Properties predicted by machine learning for real and hypothetical materials (not calculations)

| Compound | Space group | Method | ε″ (interband, 0.75 eV) |
|---|---|---|---|
| AlAg$_2$MgLa | No. 119 | ML-r²SCAN | 45.0 |
| Sn$_3$CaSb$_3$ | No. 176 | ML-r²SCAN+rVV10 | 27.6 |
| B$_3$Sn$_{11}$ | No. 152 | ML-r²SCAN | 67 |
| Mn$_2$Mg$_3$La$_2$ | No. 12 | ML-r²SCAN | 54 |
| GaAlMg$_2$Sc$_2$ | No. 187 | ML-r²SCAN | 36.9 |
| InPt$_4$P | No. 123 | ML-r²SCAN | 29.2 |
| TaMnRuPt | Pmmm | ML-r²SCAN | 31.6 |
| ErZnCa | P63/mmc | ML-r²SCAN | 34.3 |
| Sn$_9$Ru$_2$Ba | No. 191 | ML-r²SCAN | 21.2 |
| AuTi$_5$Sb$_3$ | No. 193 | ML-r²SCAN | 53 |
| AuRu$_3$Mg$_2$Ba$_3$ | No. 63 | ML-r²SCAN+rVV10 | 27.7 |
| MgZn2-type Mg$_2$Ba | - | ML-r²SCAN | 61 |
| Mg2Zn2SbAu | C2/m | ML-r²SCAN | 26.5 |
| PbTiZr$_2$C | No. 123 | ML-r²SCAN | 41.6 |
| Fe$_{10}$Ti$_6$Y$_9$B$_{10}$N$_{15}$ | No. 63 | ML-r²SCAN | 24.6 |
| Al$_2$Ca$_9$Sr$_3$Ba | No. 160 | ML-r²SCAN | 46.8 |
| Ba₂EuMoO₆ (barium europium molybdenum oxide) | Fm3̄m, cubic | ML-r²SCAN | 4.82 |
| Ba3Y3Zn3Ga2Pt7 | Pnma | ML-r²SCAN | 45.2 |
| Ni$_2$SrCaAs$_4$ | No. 38 | ML-r²SCAN | 35.6 |
| GaNiTi | No. 189 | ML-r²SCAN | 21.8 |
| La$_3$CSe$_2$ | No. 70 | ML-r²SCAN | 2.24 |
| Sr2MgRh4Ga3 | P-4m2 | ML-r²SCAN | 48.0 |
| Au$_2$AgCuMg$_2$Sc$_2$ | No. 115 | ML-r²SCAN | 44.6 |
| Rh$_5$RuZn$_3$Mg$_6$La$_2$ | No. 194 | ML-r²SCAN | 56 |